# Learned estimates of DFT results for known or invented materials (not simulated directly)

ML-r²SCAN gives ScCuSi2 (Immm) a 633 nm reflectance of 55.7 %.
ML-r²SCAN gives Zr2NiIr (P21/m) a 633 nm reflectance of 56.1 %.